Estimates from a network trained on simulations for real and hypothetical materials (not simulated directly):

| Formula | Space group | Case | Theory | Remark | Result |
|---|---|---|---|---|---|
| K21Li3In8S24 | C2/m | (20-1) surface | ML-r²SCAN+rVV10 | - | IP 4.10 eV |
| strontium cobalt scandium nitride Sr2Co2ScN3 | C2/m | pair of Sc_Sr and Sr_Sc antisite defects, charge: 0 | ML-DFT-r2SCAN | - | swap energy ΔE_swap for two nearby atoms 2.27 eV |
| amorphous Si57La34Ti9 oxynitride with 10% N | - | - | ML-DFT-r2SCAN | a learned potential made the glass | ΔE_form -3.03 eV per atom |
| Y4P3Ge | Cmmm | - | ML-r²SCAN+rVV10 | - | intraband plasma frequency 3.12 eV |